Estimated by a model fitted to DFT

estimated r2SCAN+rVV10 predicts that the rhombohedral Ni3Se2(10-11)/rhombohedral CuFeO2(01-12) interface (remark: this method failed a lab check: work of separation) has an interfacial work of separation of 0.8 J m-2.
estimated r2SCAN+rVV10 gives the cubic LiZn(111)/orthorhombic Cu2SnTe3(010) interface an interfacial work of separation of 1.09 J m-2.
estimated r2SCAN+rVV10 gives the hexagonal Hf5Ge3(10-10)/orthorhombic SrSnO3(001) interface (remark: this method failed a lab check: work of separation) an interfacial work of separation of 3.91 J m-2.
estimated r2SCAN+rVV10 predicts that La(111) on KBr(110) (rock salt structure) (remark: this method failed a lab check: a work of adhesion's change between two substrates) has an interfacial work of separation of 0.54 J m-2.
estimated r2SCAN+rVV10 gives the rhombohedral Zr3O(0001)/L12 Ni3Si(111) interface an interfacial work of separation of 4.59 J m-2.
estimated r2SCAN+rVV10 gives the tetragonal Hf3Si2(111)/zircon TbVO4(110) interface (remark: this method failed a lab check: work of separation) an interfacial work of separation of 2.3 J m-2.
estimated r2SCAN+rVV10 predicts that the hexagonal Cd(0001)/orthorhombic ScAlN2(100) [wurtzite (11-20)] interface (remark: this method failed a lab check: work of separation) has an interfacial work of separation of 1.15 J m-2.
estimated r2SCAN+rVV10 predicts that the hexagonal BaNiO3(10-10)/rhombohedral NaRhO2(0001) interface has an interfacial work of separation of 1.55 J m-2.
estimated r2SCAN+rVV10 predicts that the cubic LaPt2(110)/tetragonal BaHI(001) interface (remark: this method failed a lab check: work of separation) has an interfacial work of separation of 0.52 J m-2.
estimated r2SCAN+rVV10 gives the bcc Cr(110)/tetragonal ZrAl3(101) interface an interfacial work of separation of 3.29 J m-2.
estimated r2SCAN+rVV10 predicts that the antifluorite Rh2P(111)/cubic Rb2O(110) interface (remark: this method failed a lab check: work of separation) has an interfacial work of separation of 1.13 J m-2.
estimated r2SCAN+rVV10 predicts that P63/mmc Mg(10-11) on Fm-3m Cu(100) has an interfacial work of separation of 2.4 J m-2.